Estimates for ideal, clean interfaces

cubic ScSb (100) covered by cubic Al (100) / ML-estimated r2SCAN+rVV10 / W_sep 1.1 J/m2
monoclinic Ni3Sn4 (100) covered by cubic LaMg (110) / ML-estimated r2SCAN+rVV10 / W_sep 2.8 J/m2
tetragonal Ti4O5 (101) covered by monoclinic TiO (20-1) / ML-estimated r2SCAN+rVV10 / W_sep 2.16 J/m2
Fm-3m NaCl(110) on P-3m1 Pr2O3(0001) / ML-estimated r2SCAN+rVV10 / W_sep 0.53 J/m2